Approximate values from a learned model (not first-principles results):

* CuAlS2(110) deposited on SnSe(100) [Pnma]: ML-r²SCAN+rVV10 (remark: this method failed a lab check) interface separation energy 0.38 J m-2
* Mg2CoCr3S8 (space group R-3m), Cr-site vacancy: ML-r²SCAN+rVV10 with HSE06 band edges (remark: further charges may be stable) (1-/0) thermodynamic transition level above the valence band edge 1.15 eV
* ZrIr3(110) deposited on RuO2(110): ML-r²SCAN+rVV10 (remark: this method failed a lab check) interface separation energy 3.19 J m-2
* Ni62Cu18Si20 amorphous alloy (at.%): ML-DFT-r2SCAN (remark: a learned potential made the glass) E_form -0.21 eV/atom